Estimated by a model fitted to DFT

ML-estimated HSE06 predicts that the In self-interstitial adjacent to a K interstitial in zinc-blende indium phosphide in F-43m, no. 216 has a binding energy (positive if they attract) (between neutral defects) of -0.08 eV.
ML-r2SCAN gives O diffusing interstitially in aluminum nitride (AlN) in P63mc, no. 186 (wurtzite, +2 charge state) a migration barrier of 2.13 eV.
ML-estimated HSE06 gives a B-on-C substitution adjacent to a Na interstitial in 4H-silicon carbide a binding energy (positive if they attract) (B_C(0) + Na_i(+1) → B_C–Na_i(+1)) of 0.46 eV.
ML-HSE06 gives substitutional Ru adjacent to a Be interstitial in carbon (C) in Fd-3m, no. 227 a binding energy (positive if they attract) (Ru_C(-1) + Be_i(0) → Ru_C–Be_i(-1)) of 1.99 eV.
ML-predicted HSE06 gives Ag on Sn's site next to interstitial Li in alpha-SnO in P4/nmm a binding energy (positive if they attract) (Fermi level at the valence band's top) of 0.28 eV.
ML-estimated HSE06 gives an O vacancy defect adjacent to a Cr interstitial in β-gallium oxide a binding energy (positive if they attract) (v_O(+2) + Cr_i(+2) → v_O–Cr_i(+4)) of -0.96 eV.
ML-HSE06 predicts that a Cl-on-O substitution adjacent to a W-on-Zr substitution in monoclinic zirconia in P21/c, no. 14 (remark: shallow levels aren't counted) has a transition level above valence band (-1/-2) of 5 eV.
ML-HSE06 gives a Sn-on-La substitution adjacent to a Sn-on-La substitution in rhombohedral lanthanum aluminate in R-3c, no. 167 a binding energy (positive if they attract) (Sn_La(+1) + Sn_La(+1) → Sn_La–Sn_La(+2)) of 0.15 eV.
ML-HSE06 predicts that a Li-on-Al substitution adjacent to a Mg-on-Al substitution in alpha-alumina has a binding energy (positive if they attract) (Fermi level at the valence band's top) of 0.31 eV.
estimated HSE06 predicts that a C-on-Ge substitution adjacent to a Sn-on-Ge substitution in α-quartz germanium dioxide has a binding energy (positive if they attract) (Fermi level at the host's own trapped hole's level) of 0.39 eV.
surrogate HSE06 predicts that a Mg-on-Ga substitution adjacent to a Na-on-Ga substitution in CuAu-type In0.5Ga0.5As (atomically ordered alloy) (remark: shallow levels aren't counted) has a transition level above valence band (0/-1) of 0.13 eV.
surrogate r2SCAN gives P diffusing interstitially in gallium nitride (GaN) in P63mc, no. 186 (wurtzite, +1 charge state) a migration barrier of 1.18 eV.
ML-predicted r2SCAN gives Ag diffusing interstitially in hafnium oxide (HfO2) in Pca21, no. 29 (polar orthorhombic, -1 charge state) a migration barrier of 1.12 eV.
ML-estimated r2SCAN gives vacancy-assisted diffusion of substitutional Y on Sn sites in tin dioxide (SnO2) in P42/mnm, no. 136 (rutile, -5 charge state) a migration barrier of 2.61 eV.
ML-predicted r2SCAN gives vacancy-assisted diffusion of substitutional Re on C sites in tantalum carbide (TaC) in Fm-3m, no. 225 (rock-salt) a migration barrier of 4.22 eV.
ML-predicted r2SCAN predicts that vacancy-assisted diffusion of substitutional Fe on Si sites in silicon (Si) in Fd-3m, no. 227 (diamond-cubic, neutral) has a migration barrier of 1.36 eV.
ML-predicted HSE06 gives an O-on-S substitution adjacent to a Cu interstitial in cubic zinc sulfide (remark: shallow levels aren't counted) a transition level above valence band (+2/+1) of 0.33 eV.
estimated HSE06 gives As on Zn's site next to Ca on Zn's site in zinc-blende ZnSe in F-43m a binding energy (positive if they attract) (As_Zn(+1) + Ca_Zn(0) → As_Zn–Ca_Zn(+1)) of 0.25 eV.
estimated HSE06 gives an As-on-Se substitution adjacent to a P-on-Se substitution in 2H-tungsten diselenide (remark: shallow levels aren't counted) a transition level above valence band (0/-1) of 0.4 eV.
estimated HSE06 gives a Cu-on-Ga substitution adjacent to a Sb-on-Ga substitution in zinc-blende gallium arsenide a binding energy (positive if they attract) (Cu_Ga(-1) + Sb_Ga(+2) → Cu_Ga–Sb_Ga(+1)) of 0.68 eV.
ML-predicted HSE06 predicts that a Se-on-O substitution adjacent to an Y-on-Zr substitution in ordered Hf0.5Zr0.5O2 in Pc, no. 7 (atomically ordered alloy) has a binding energy (positive if they attract) (Se_O(+6) + Y_Zr(-1) → Se_O–Y_Zr(+5)) of 1.22 eV.
estimated HSE06 gives Li on Ge's site next to Zr on Si's site in zinc-blende SiGe in F-43m (an ordered alloy) a binding energy (positive if they attract) (Fermi level at mid-gap) of 0.69 eV.
ML-HSE06 predicts that Ga on Sr's site next to Sn on Ti's site in tetragonal SrTiO3 in I4/mcm has a binding energy (positive if they attract) (Ga_Sr(+1) + Sn_Ti(0) → Ga_Sr–Sn_Ti(+1)) of -0.02 eV.
estimated HSE06 predicts that Y on Si's site next to interstitial Li in alpha-quartz SiO2 in P3221 has a binding energy (positive if they attract) (between neutral defects) of 7.01 eV.
estimated HSE06 predicts that an As-on-O substitution adjacent to a Zr-on-Y substitution in cubic yttrium oxide in Ia-3, no. 206 (remark: shallow levels aren't counted) has a transition level above valence band (+4/+3) of 1.48 eV.
ML-predicted HSE06 gives an Al-on-Sc substitution adjacent to a W-on-Sc substitution in bixbyite scandium oxide a binding energy (positive if they attract) (Al_Sc(0) + W_Sc(-1) → Al_Sc–W_Sc(-1)) of 0.23 eV.
ML-predicted HSE06 gives an Al-on-Zr substitution adjacent to a Be-on-Zr substitution in zircon (ZrSiO4) (remark: shallow levels aren't counted) a transition level above valence band (0/-1) of 1.13 eV.
estimated HSE06 gives a Li-on-Zn substitution adjacent to a Sc-on-In substitution in IGZO (InGaZnO4) in P2/m, no. 10 (atomically ordered alloy) a binding energy (positive if they attract) (between neutral defects) of 0.03 eV.
ML-estimated HSE06 predicts that a S vacancy defect adjacent to an O interstitial in 2H-molybdenum disulfide has a binding energy (positive if they attract) (v_S(-1) + O_i(0) → v_S–O_i(-1)) of 1.02 eV.
ML-predicted HSE06 predicts that a nitrogen divacancy in β-silicon nitride has a binding energy (positive if they attract) (v_N(-1) + v_N(-1) → v_N–v_N(-2)) of 0.9 eV.
estimated r2SCAN gives Cr diffusing interstitially in zinc telluride (ZnTe) in F-43m, no. 216 (zinc-blende, +1 charge state) a migration barrier of 0.59 eV.
ML-estimated HSE06 predicts that a Ga-on-Zn substitution adjacent to a Hf-on-Zn substitution in B4 zinc oxide has a binding energy (positive if they attract) (Ga_Zn(+1) + Hf_Zn(+2) → Ga_Zn–Hf_Zn(+3)) of -0.87 eV.